Compound; Symmetry; System; Functional; Remark; Result
amorphous PrYO3 on GaN; -; -; ML-r²SCAN with hybrid band edges; "a learned potential made the glass; this method failed a lab check; 4f levels left out"; CBM of PrYO3 relative to GaN 1.44 eV
amorphous W48N21H31 (at.%, 1.985 g/cc); -; -; ML-r²SCAN+rVV10; a learned potential made the glass; Young's modulus (Y) 181 GPa
Ba4Ta2O9; P63/m, no. 176; Nb replacing Ta (Nb_{Ta}); ML-r²SCAN with HSE06 band edges; further charges may be stable; ε(0/+1) − E_v 1.06 eV
Ta2C(0001) surface; R-3m, no. 166; -; ML-DFT (r2SCAN); -; WF 4.95 eV
amorphous Al2O3–TiO2–SiO2–Sc2O3 (23.5 mol% Al2O3, 36.6 mol% TiO2, 32.7 mol% SiO2, 7.2 mol% Sc2O3); -; -; an ML model of a learned potential; -; volumetric mass density 3.12 g/cm³
amorphous Ga6Sb30Te35S29 (at.%); -; -; ML-hybrid DFT (HSE06); a learned potential made the glass; estimated bandgap energy with band tails omitted 1.52 eV
Sc2Sb contact on Si(100); -; -; ML-r²SCAN with HSE06 band edges; this method failed a lab check; n-type SBH 0.11 eV
amorphous Sb17S69Te14; -; -; ML-r²SCAN+rVV10; a learned potential made the glass; formation energy 0.01 eV atom⁻¹